Estimated by a model fitted to DFT

formula	symmetry	system	functional	remark	result
HfO2	P21/c	Te migration by the vacancy mechanism, monoclinic, on O's site, paired with a vacancy of O, charge 0	estimated HSE06	-	migration barrier 3.42 eV
SnO2	P42/mnm	N migration by the interstitial mechanism, rutile, charge -1	estimated r²SCAN	-	migration barrier 1.57 eV
AlN	-	Zr dopant on an Al site complexed with Co at an interstitial site (Zr_{Al}–Coᵢ)	ML-predicted HSE06	-	binding energy of the complex for neutral defects (positive = bound) 1.15 eV
ordered Hf₀.₅Zr₀.₅O₂	Pc	B dopant on a Zr site complexed with a La dopant on a Hf site (B_{Zr}–La_{Hf}), long-range-ordered alloy	ML-predicted HSE06	shallow levels aren't counted	(1+/0) charge transition level above the VBM 0.73 eV
sapphire (Al₂O₃)	-	Ga dopant on an Al site complexed with Na at an interstitial site (Ga_{Al}–Naᵢ)	estimated HSE06	shallow levels aren't counted	(1+/1−) charge transition level above the VBM 6.71 eV
2H-WSe₂	-	As dopant on a W site complexed with a W vacancy (As_{W}–V_{W})	ML-predicted HSE06	-	binding energy of the complex for (As_{W}-V_{W})³⁻ from As_{W}¹⁻ + V_{W}²⁻ (positive = bound) -0.34 eV
β-Ga2O3	C2/m	Se on O's site next to Zn on Ga's site	ML-HSE06	shallow levels aren't counted	(3+/1+) charge transition level above the VBM 1.38 eV
4H-SiC	P63mc	Sb on C's site next to Si on C's site	estimated HSE06	shallow levels aren't counted	(2+/1+) charge transition level above the VBM 0.38 eV
ZnO	-	As dopant on a Zn site complexed with a Nb dopant on a Zn site (As_{Zn}–Nb_{Zn})	estimated HSE06	shallow levels aren't counted	(4+/3+) charge transition level below the CBM 1.52 eV
Si	-	Nbᵢ migration, 1+ charge state	ML-estimated r²SCAN	-	migration barrier 2.05 eV
GaAs	-	Si dopant on a Ga site complexed with a Te dopant on an As site (Si_{Ga}–Te_{As})	estimated HSE06	-	binding energy of the complex for neutral defects (positive = bound) -0.25 eV
GaN	-	C dopant on a Ga site complexed with Cl at an interstitial site (C_{Ga}–Clᵢ)	estimated HSE06	-	binding energy of the complex for EF at the CBM (positive = bound) 2.4 eV
c-In₂O₃	-	Al dopant on an In site complexed with a Si dopant on an O site (Al_{In}–Si_{O})	surrogate HSE06	shallow levels aren't counted	(2+/0) charge transition level above the VBM 2.41 eV
A-type La₂O₃	-	Hf dopant on a La site complexed with Fe at an interstitial site (Hf_{La}–Feᵢ)	estimated HSE06	-	binding energy of the complex for (Hf_{La}-Feᵢ)⁴⁺ from Hf_{La}¹⁺ + Feᵢ³⁺ (positive = bound) 0.18 eV
GaP	-	N dopant on a P site complexed with F at an interstitial site (N_{P}–Fᵢ)	ML-HSE06	-	binding energy of the complex for (N_{P}-Fᵢ)¹⁺ from N_{P}⁰ + Fᵢ¹⁺ (positive = bound) 0.59 eV
rutile (TiO₂)	-	S dopant on an O site complexed with Cr at an interstitial site (S_{O}–Crᵢ)	ML-predicted HSE06	shallow levels aren't counted	(3+/2+) charge transition level above the VBM 1.59 eV